Rough figures, taken from calculations and perturbed at random

With approximate HSE06, we obtain for interstitial O in the first coordination shell of substitutional S on the O site in baddeleyite-type HfO2 (remark: S_O–O_i(+2) has rearranged away from the named sites) an equilibrium binding energy at mid-gap of 1.64 eV.